Estimates for ideal, clean interfaces

the cubic Au (111)/monoclinic Sb₂AsS₂ (201̄) interface was studied in estimated r2SCAN+rVV10 (remark: this method failed a lab check: work of separation), where its work of separation equals 0.87 J/m². the cubic TaN (100)/rhombohedral MoS₂ (0001) interface was studied in estimated r2SCAN+rVV10 (remark: this method failed a lab check: work of separation), where its work of separation equals 1.09 J/m². Within estimated r2SCAN+rVV10, Cmcm Zr3AlN(021) on Pm-3m SmRh(100) is found to have a work of separation of 4.31 J/m². the hexagonal La (0001)/tetragonal Pa (110) interface was studied in estimated r2SCAN+rVV10, where its work of separation equals 2.52 J/m². P63/mmc Tm(10-11) on I-43d Cu15Si4(110) was studied in estimated r2SCAN+rVV10, where its work of separation equals 3.34 J/m². Within estimated r2SCAN+rVV10, P63mc Ru7B3(0001) on Pm-3m TmMg(100) is found to have a work of separation of 4.37 J/m². Within estimated r2SCAN+rVV10, P-6m2 LiPd(0001) on Pm-3m MgPd(111) is found to have a work of separation of 2.45 J/m². the monoclinic Al₂O₃ (100)/tetragonal K₂MgH₄ (001) interface was studied in estimated r2SCAN+rVV10, where its work of separation equals 0.38 J/m². the MoO₂ (010) (tugarinovite structure)/Sr (001) interface was studied in estimated r2SCAN+rVV10 (remark: this method has passed no lab check, and failed one on pairs that react), where its work of separation equals 2.25 J/m². P42/mnm CrO2(101) on Im-3m Ta(100) was studied in estimated r2SCAN+rVV10, where its work of separation equals 4.7 J/m². Within estimated r2SCAN+rVV10, the monoclinic NbSb₂ (001)/rhombohedral Ga₂O₃ (011̄2) interface (remark: this method failed a lab check: work of separation) is found to have a work of separation of 2.47 J/m². Within estimated r2SCAN+rVV10, the TiSi-ended Ti₅Si₃ (0001) (Mn5Si3 structure)/Rh (111) interface (remark: this method has passed no lab check, and failed one on pairs that react) is found to have a work of separation of 5.4 J/m². the orthorhombic PtGe (011)/hexagonal Ti₃Al (101̄0) interface was studied in estimated r2SCAN+rVV10, where its work of separation equals 3.18 J/m². Within estimated r2SCAN+rVV10, the hexagonal VB₂ (101̄1)/tetragonal Zr₃Te (101) interface is found to have a work of separation of 3.12 J/m². Within estimated r2SCAN+rVV10, the monoclinic CaAl₄O₇ (100)/tetragonal Si₃Ge (210) [diamond structure (310)] interface is found to have a work of separation of 1.53 J/m². the tetragonal TiAl₃ (001)/cubic CsPbCl₃ (100) interface was studied in estimated r2SCAN+rVV10 (remark: this method failed a lab check: work of separation), where its work of separation equals 1.23 J/m². Within estimated r2SCAN+rVV10, the orthorhombic Pd₃Te₂ (010)/tetragonal Hf₃Ge₂ (111) interface is found to have a work of separation of 2.97 J/m². Pm-3m TaIr3(111) on P4/mmm TiAl(101) was studied in estimated r2SCAN+rVV10, where its work of separation equals 5.53 J/m². Within estimated r2SCAN+rVV10, the hexagonal Ru (0001)/hexagonal Be (0001) interface is found to have a work of separation of 4.81 J/m². the cubic NiAl (110)/hexagonal Er (101̄1) interface was studied in estimated r2SCAN+rVV10, where its work of separation equals 2.95 J/m². the hexagonal Hf₅Ge₃ (101̄0)/cubic Pd (111) interface was studied in estimated r2SCAN+rVV10, where its work of separation equals 5.08 J/m². the Sn-ended SrSnO₃ (010) (orthorhombic perovskite structure)/Pt₃Sn (111) interface was studied in estimated r2SCAN+rVV10 (remark: this method failed a lab check: a work of adhesion's change between two substrates), where its work of separation equals 1.71 J/m². the hexagonal BN (0001)/tetragonal CaGeN₂ (110) interface was studied in estimated r2SCAN+rVV10, where its work of separation equals 0.59 J/m². the rhombohedral GaF₃ (101̄4)/cubic GaSb (110) interface was studied in estimated r2SCAN+rVV10, where its work of separation equals 0.67 J/m².